Machine-learning estimates, not calculations

With ML-predicted r2SCAN+rVV10, we obtain for P6/mmm ThIr5(11-21) deposited on Pnma Cr3C(010) an interfacial work of separation of 6 J m-2.
Calculations on P63/mmc AuSn(10-11) deposited on Pm-3m LuPd(100) with ML-predicted r2SCAN+rVV10 yield an interfacial work of separation of 3.1 J m-2.